About these data: all values are estimated by a machine-learned model of the named method and are neither calculated nor measured. Some random noise has been added.

The pair binding energy (neutral defects, energy released on pairing) for arsenic incorporated on the oxygen sublattice next to nitrogen incorporated on the oxygen sublattice in monoclinic ZrO2 (P21/c), according to ML-predicted HSE06, is 0.4 eV.
The ML-predicted HSE06 data give the binding energy (positive if they attract) (between neutral defects) for Te on O's site next to interstitial Li in InGaZnO4 (P2/m, an ordered alloy) as -0.43 eV.
The binding energy (positive if they attract) (between neutral defects) obtained with ML-predicted HSE06 for a complex of a Ta interstitial and a Mo interstitial in rutile (TiO2) is -0.34 eV.
This section concerns sodium at an interstitial site paired with iron at an interstitial site (Naᵢ–Feᵢ) in cubic Y₂O₃, whose binding energy of the complex for neutral pair from neutral constituents (positive if bound) in ML-predicted HSE06 is 0.39 eV.
In the case of carbon substituting for nitrogen adjacent to bismuth substituting for nitrogen in β-Si₃N₄ (P6₃/m), the binding energy of the complex (neutral pair from neutral constituents, positive if bound) from ML-predicted HSE06 is 2.2 eV.
Result for the nearest-neighbour configuration of one Ge atom in place of a host Mo atom and a single Li adatom in monolayer MoSe₂, ML-predicted HSE06 level, pairing energy (isolated neutral defects minus neutral pair, positive if bound): 1.7 eV.
At the ML-predicted HSE06 level, the Eb for neutral defects (> 0 is attractive) for Fe on Hf's site next to interstitial Ag in monoclinic HfO2 (P21/c) is 5.2 eV.
Estimated E_b (energy released on pairing) for neutral pair from neutral constituents for a Ti–Bi defect pair (Ti_Hf–Bi_Si) in hafnon (hafnium silicate) (ML-predicted HSE06): 1.25 eV.
Turning to a Cu interstitial next to a Cu-on-B substitution in c-BN, the ML-predicted HSE06 pairing energy (neutral pair from neutral constituents, energy released on pairing) amounts to 4.53 eV.
